Neural-network predictions for real and hypothetical materials (not calculations)

Formula & Symmetry & Method & Absorption cross section per unit volume of a small sphere in water from 700 to 1350 nm [μm²/μm³] \\
\hline
La$_2$Au$_3$ZnSi$_4$ & #115 & ML-r2SCAN meta-GGA & 6.0 \\
Y$_4$Ni$_2$Mg$_5$ & #10 & ML-r2SCAN meta-GGA & 5.5 \\
V2ZnNbO6 & F-43m & ML-r2SCAN meta-GGA & 3.8 \\
InHfPd$_2$ & #141 & ML-r2SCAN meta-GGA & 5.7 \\